Estimated by a model fitted to DFT

SiC, Ba_Si + V_Si complex carrying total charge -4, 3C; surrogate r2SCAN; migration barrier: 3.94 eV
beta-Si3N4, C_N-Zn_Si pair; ML-estimated HSE06 (remark: shallow levels aren't counted); -2/-3 level relative to the VBM: 3.92 eV